Rough figures, taken from calculations and perturbed at random.

In the case of V_Ca-mediated Na_Ca diffusion in fluorite-type calcium difluoride (triply negative) (remark: The guest and the vacancy have formal charges of one sign, so they may repel, and be kept together only by the definition), the top of the highest hop in which the guest moves from approximate r2SCAN is 1.84 eV.
What does approximate HSE06 give for the top of the highest hop in which the guest moves of V_O-mediated C_O diffusion in rhombohedral lithium metatantalate (net charge 0) (remark: The lowest form's or the saddle's largest moves, in the smaller cell and then in HSE06, add up to over 0.8 Å, so HSE06's value is less sure)? about 1.73 eV.
The approximate r2SCAN prediction for the top of the highest hop in which the guest moves of V_Co-mediated Ta_Co diffusion in hcp cobalt metal is 0.07 eV.
The approximate HSE06 data give the top of the highest hop in which the guest moves for V_O-mediated C_O diffusion in wurtzite beryllia (net charge 0) as about 1.1 eV.
Entry for V_C-mediated B_C diffusion in 3C-carborundum (singly positive): approximate r2SCAN top of the highest hop in which the guest moves = about 4.1 eV.
Density functional theory with approximate r2SCAN puts the top of the highest hop in which the guest moves for V_Ga-mediated Be_Ga diffusion in zinc-blende gallium(III) phosphide (net charge -4) (remark: The guest and the vacancy have formal charges of one sign, so they may repel, and be kept together only by the definition) at 1.85 eV.
